Q: What does ML-DFT (r2SCAN) give for the (210) surface of HgPd3Se4 in P-43n, cubic?
A: The E_vac − E_F is 5.23 eV.

Task: estimate the ML-DFT (r2SCAN) result for Pt solute in Ti at 750 K.
Answer: grain boundary segregation free energy -0.42 eV

Q: What does ML-hybrid DFT (HSE06) give for carbon on the oxygen site in O22Re2W5 in P-1, triclinic (remark: further charges may be stable)?
A: The (+/0) level relative to the valence band maximum is 2.74 eV.

Task: estimate the ML-DFT (r2SCAN) result for BeCa2HgIn8S16 in C2/m, monoclinic (remark: without LO-TO splitting).
Answer: highest phonon wavenumber at q = 0 (without LO–TO splitting) 457 1/cm

Q: What does ML-hybrid DFT (HSE06) give for Si4NbN7 in F-43m?
A: The estimated VBM–CBM gap is 2.33 eV.

Task: estimate the ML-DFT (r2SCAN) result for Ca3Ag2Zn2P4 in P-3m1.
Answer: compression modulus 70 GPa

Task: estimate the ML-DFT (r2SCAN) result for amorphous Al64Sc17Y16Ti3 oxide (remark: a learned potential made the glass).
Answer: estimated band gap including tail states 3.69 eV

Q: What does ML-DFT (r2SCAN) give for Cs2NaSn2F7 in C2/m?
A: The hole effective mass is 2.04 m0.

Q: What does ML-HSE06+SOC give for the In0.0625Al0.9375As0.4375P0.5625/Cd0.375Mg0.625S heterojunction on ZnSe(110) (remark: this method failed a lab check)?
A: The conduction band discontinuity ΔE_c (positive if higher in the second layer) is -0.15 eV.

Q: What does ML-DD-RSH-CAM give for a missing oxygen atom in O8RbRuS2 in C2/m, monoclinic (remark: further charges may be stable)?
A: The (+/0) level relative to the valence band maximum is 1.79 eV.

Task: estimate the ML-r2SCAN+D4 result for SbSe in R-3m, rhombohedral.
Answer: E_f -0.17 eV per atom

Task: estimate the ML-DFT (r2SCAN) result for CdHf on amorphous HfO2 (remark: a learned potential made the glass).
Answer: work of adhesion W_ad for rigid separation 1.95 J m⁻²